formula & functional & Schottky barrier to the conduction band [eV] \\
\hline
Ca(001) on Al2O3(01−12) (corundum structure) & ML-r²SCAN+rVV10 with HSE06 band edges & 2.82 \\